Calculated results with some random noise added

{"compound": "sapphire (Al2O3)", "system": "F_O-O_i pair", "method": "approximate HSE06", "remark": "the host may rearrange around F_O–O_i(+1); F_O–O_i(-1) has rearranged away from the named sites", "transition level for +1/-1 relative to the VBM [eV]": 2.74}
{"compound": "4H-SiC", "space_group": "P63mc", "system": "nearest-neighbour configuration of the N_C substitutional defect and an empty Si lattice site", "method": "approximate HSE06", "remark": "N_C–v_Si can rearrange into a lower defect", "position of the 0/-1 level above the VBM [eV]": 1.25}